ML estimates for known or invented materials (not simulated directly)

At the ML-r²SCAN level, Ga6Ge3Te3Ru3Rh2 (space group Pnnm) shows an α_V/3 at room temperature of 9.3 10⁻⁶/K.

At the ML-r²SCAN, quasi-harmonic to first order level, ZnInScO4 (space group R3m) shows a mean linear thermal expansion coefficient at room temperature from r2SCAN of 5.6 10⁻⁶/K.

According to ML-r²SCAN, quasi-harmonic to first order, BaCo2Si2 (space group I4/mmm) has a mean linear thermal expansion coefficient at room temperature from r2SCAN of 10.4 10⁻⁶/K.

According to ML-r²SCAN, quasi-harmonic to first order, ordered Mo2Ga0.5Al0.5N (space group P-6m2) has a mean linear thermal expansion coefficient at room temperature from r2SCAN of 7.9 10⁻⁶/K.

According to ML-r²SCAN, quasi-harmonic to first order, CaLaSc3O7 (space group Cmm2) has a mean linear thermal expansion coefficient at room temperature from r2SCAN of 9.6 10⁻⁶/K.

At the ML-r²SCAN level, Dy3Y5O12 (space group Ia-3d) shows an α_V/3 at room temperature of 8.3 10⁻⁶/K.

According to ML-r²SCAN, Li3TaO4 (space group I-43m) has an α_V/3 at room temperature of 18.7 10⁻⁶/K.

According to ML-r²SCAN, quasi-harmonic to first order, Cs6SrF8 (space group Fm-3m) has a mean linear thermal expansion coefficient at room temperature from r2SCAN of 27.5 10⁻⁶/K.

According to ML-r²SCAN, quasi-harmonic to first order, CaAlZn10 (space group Pmmm) has a mean linear thermal expansion coefficient at room temperature from r2SCAN of 21.1 10⁻⁶/K.

At the ML-r²SCAN, quasi-harmonic to first order level, UCu2 (space group Fd-3m) shows a mean linear thermal expansion coefficient at room temperature from r2SCAN of 13.6 10⁻⁶/K.

According to ML-r²SCAN, quasi-harmonic to first order, Mn8Co8Se7 (space group Cm) has a mean linear thermal expansion coefficient at room temperature from r2SCAN of 13.9 10⁻⁶/K.

According to ML-r²SCAN, quasi-harmonic to first order, Gd2Si2O7 (space group Fd-3m) has a mean linear thermal expansion coefficient at room temperature from r2SCAN of 7.3 10⁻⁶/K.